ML estimates for known or invented materials (not first-principles results).

ML-HSE06 + SOC gives the junction between GaAs$_{1-x}$Sb$_x$ (x = 0.1875) and In$_x$Al$_{1-x}$P (x = 0.6875) (substrate: GaP(001)) (remark: this method failed a lab check) a hole barrier from the first layer into the second of 0.90 eV.

an ML model of a learned potential gives amorphous As$_{19}$Si$_{22}$Ga$_{11}$Te$_{42}$Se$_6$ a density of 4.52 g/cm³.

ML-r²SCAN+rVV10 predicts that Ru(0001) with a CoSi(110) overlayer, coincidence cell 3 (remark: this method failed a lab check) has a work of separation of 4.44 J/m².

ML-r²SCAN predicts that a neutral missing oxygen atom in Ti$_3$Mg$_2$O in P4$_1$32 (O-rich limit) has a defect formation energy of 6.49 eV.